Surrogate-model predictions

* monoclinic HfO2 (space group P21/c), Na(i)-Ba(Hf) complex: ML-predicted HSE (remark: shallow levels aren't counted) transition level above valence band (+1/-1) 1.39 eV
* GaN, Mn(i)-W(Ga) complex: surrogate HSE binding energy (positive if they attract) (W_Ga(0) + Mn_i(0) → W_Ga–Mn_i(0)) 1.27 eV
* 4H-SiC, O(i)-Co(C) complex: estimated HSE (remark: shallow levels aren't counted) transition level above valence band (0/-1) 1.97 eV